These calculated values have been blurred a little, so none is exact

## m-hafnium dioxide, complex of a Sn substitutional on Hf and a vacant O site
approximate HSE06 hybrid DFT results
binding energy (positive if they attract) (Sn_Hf(0) + v_O(+2) → Sn_Hf–v_O(+2)): 0.25 eV

## 4H-carborundum, Ca diffusing interstitially, doubly positive
approximate r2SCAN meta-GGA results
migration barrier (within the (0 0 1) plane): 2.04 eV